Machine-learning estimates, not calculations

{"formula": "tetragonal CuAl2(101)/4H SiC(10-10) stack", "xc": "ML-estimated r2SCAN+rVV10", "remark": "this method failed a lab check: work of separation", "work of separation [J/m²]": 2.76}
{"formula": "Fd-3m LaNi2(110) on Pm-3m HoTl(100)", "xc": "ML-estimated r2SCAN+rVV10", "work of separation [J/m²]": 2.87}
{"formula": "cubic VN(100)/orthorhombic perovskite KNbO3(100) stack", "xc": "ML-estimated r2SCAN+rVV10", "remark": "this method failed a lab check: work of separation", "work of separation [J/m²]": 0.5}
{"formula": "AlB2-type YbSi2(11-21)/hexagonal MoS2(0001) stack", "xc": "ML-estimated r2SCAN+rVV10", "remark": "this method failed a lab check: work of separation", "work of separation [J/m²]": 0.92}
{"formula": "P-62m TaN(10-10) on P42/nmc ZrO2(100)", "xc": "ML-estimated r2SCAN+rVV10", "remark": "this method failed a lab check: work of separation", "work of separation [J/m²]": 3.35}
{"formula": "Im-3m Fe(110) on Pnma SrHfO3(001)", "xc": "ML-estimated r2SCAN+rVV10", "remark": "this method failed a lab check: work of separation", "work of separation [J/m²]": 1.65}
{"formula": "cubic Ba2MgWO6(111)/hexagonal MoS2(0001) stack", "xc": "ML-estimated r2SCAN+rVV10", "work of separation [J/m²]": 0.53}
{"formula": "tetragonal Ti5Si4(100)/tetragonal NbP(101) stack", "xc": "ML-estimated r2SCAN+rVV10", "work of separation [J/m²]": 3.9}
{"formula": "Cmcm AgCuS(001) on Fm-3m Li2Te(111)", "xc": "ML-estimated r2SCAN+rVV10", "work of separation [J/m²]": 0.58}
{"formula": "orthorhombic RuB2(110)/tetragonal CuAlSe2(110) stack", "xc": "ML-estimated r2SCAN+rVV10", "remark": "this method failed a lab check: work of separation", "work of separation [J/m²]": 1.53}
{"formula": "hexagonal Nb5N6(0001)/face-centered cubic Al(100) stack", "xc": "ML-estimated r2SCAN+rVV10", "work of separation [J/m²]": 2}
{"formula": "rhombohedral KDyS2(10-14)/cubic SnF3(110) stack", "xc": "ML-estimated r2SCAN+rVV10", "work of separation [J/m²]": 0.62}
{"formula": "hexagonal Ti2InN(0001)/tetragonal Sn(101) stack", "xc": "ML-estimated r2SCAN+rVV10", "work of separation [J/m²]": 3.39}
{"formula": "cubic MgAu(110)/cubic Laves phase YRh2(110) stack", "xc": "ML-estimated r2SCAN+rVV10", "work of separation [J/m²]": 2.65}
{"formula": "cubic ScAl3(110)/chalcopyrite MgGeAs2(110) stack", "xc": "ML-estimated r2SCAN+rVV10", "remark": "this method failed a lab check: work of separation", "work of separation [J/m²]": 1.64}
{"formula": "hexagonal Ru7B3(10-10)/rhombohedral BaGeF6(10-10) stack", "xc": "ML-estimated r2SCAN+rVV10", "remark": "this method failed a lab check: work of separation", "work of separation [J/m²]": 0.51}
{"formula": "cubic TiN(100)/orthorhombic Ca2Si(100) stack", "xc": "ML-estimated r2SCAN+rVV10", "remark": "this method failed a lab check: work of separation", "work of separation [J/m²]": 0.73}
{"formula": "P6222 NbSi2(10-10) on Fm-3m LaMg3(111)", "xc": "ML-estimated r2SCAN+rVV10", "work of separation [J/m²]": 2.79}
{"formula": "TiSi-ended Ti5Si3(10−11) with a V(110) overlayer", "xc": "ML-estimated r2SCAN+rVV10", "remark": "this method has passed no lab check, and failed one on pairs that react", "work of separation [J/m²]": 3.94}
{"formula": "cubic ZrRu(111)/hexagonal WS2(0001) stack", "xc": "ML-estimated r2SCAN+rVV10", "remark": "this method failed a lab check: work of separation", "work of separation [J/m²]": 1.58}
{"formula": "tetragonal HfH2(101)/face-centered cubic Au(110) stack", "xc": "ML-estimated r2SCAN+rVV10", "work of separation [J/m²]": 2.55}
{"formula": "cubic LaCd(100)/cubic YIr2(111) stack", "xc": "ML-estimated r2SCAN+rVV10", "work of separation [J/m²]": 3.35}
{"formula": "trigonal MgCl2(0001)/cubic PrN(100) stack", "xc": "ML-estimated r2SCAN+rVV10", "work of separation [J/m²]": 0.25}
{"formula": "Fm-3m ThSe(100) on Fm-3m Ar(110)", "xc": "ML-estimated r2SCAN+rVV10", "remark": "this method failed a lab check: work of separation", "work of separation [J/m²]": 0.08}
{"formula": "Cmce KO(110) on P63/mmc BN(0001)", "xc": "ML-estimated r2SCAN+rVV10", "work of separation [J/m²]": 0.28}
{"formula": "P6/mmm YSi2(10-11) on I-4 ZnGa2S4(100)", "xc": "ML-estimated r2SCAN+rVV10", "remark": "this method failed a lab check: work of separation", "work of separation [J/m²]": 0.6}
{"formula": "P63/mmc Hf(0001) on I4/mcm Ta2Ni(110)", "xc": "ML-estimated r2SCAN+rVV10", "work of separation [J/m²]": 4.64}
{"formula": "hexagonal Co(10-10)/cubic PdCu3(110) stack", "xc": "ML-estimated r2SCAN+rVV10", "work of separation [J/m²]": 3.1}
{"formula": "monoclinic NbTe2(20-1)/hexagonal MoS2(0001) stack", "xc": "ML-estimated r2SCAN+rVV10", "remark": "this method failed a lab check: work of separation", "work of separation [J/m²]": 0.29}
{"formula": "Ca(001) on NbN(110) (rock salt structure)", "xc": "ML-estimated r2SCAN+rVV10", "remark": "this method has passed no lab check, and failed one on pairs that react", "work of separation [J/m²]": 2.77}
{"formula": "orthorhombic YSi(111)/cubic SiGe(110) stack", "xc": "ML-estimated r2SCAN+rVV10", "remark": "this method failed a lab check: work of separation", "work of separation [J/m²]": 2.17}
{"formula": "Mo2N(100) with a CuAu(101) overlayer", "xc": "ML-estimated r2SCAN+rVV10", "remark": "this method has passed no lab check, and failed one on pairs that react", "work of separation [J/m²]": 2.73}